Estimates for ideal, clean interfaces

{"compound": "FePt(001) on a tetragonal YSi₂(103) substrate", "method": "surrogate r2SCAN+rVV10", "interfacial work of separation [J m⁻²]": 4.91}